{"compound": "cadmium zirconium selenide Cd2ZrSe5", "space_group": "P21/c, No. 14", "method": "ML-r²SCAN+SOC", "r2SCAN+SOC band gap [eV]": 1.0}
{"compound": "Cu2NbPt9", "space_group": "P4/mmm", "method": "ML-r2SCAN", "DOS(EF) (with SOC) [per eV per atom]": 0.9}